ML-r2SCAN+rVV10 gives Y16In3Sb3P6S8 (space group R-3m) an estimated fundamental gap including spin–orbit effects of 0.00 eV.
ML-DFT (r2SCAN) gives Y$_3$Fe$_2$Cu$_9$Ir$_2$Os (space group Amm2, #38) a V/N of 15.0 Å³ per atom.